Machine-learning estimates, not calculations

We ran ML-r²SCAN+rVV10 on the Im-3m Fe(110)/P4/mmm BaNb4O6(100) interface and found that its work of separation is 3.49 J/m².

When the I4/mmm NbGa3(101)/P4_2/mnm TiO2(101) interface is calculated with ML-r²SCAN+rVV10 (remark: this method failed a lab check: work of separation), the work of separation is 1.52 J/m².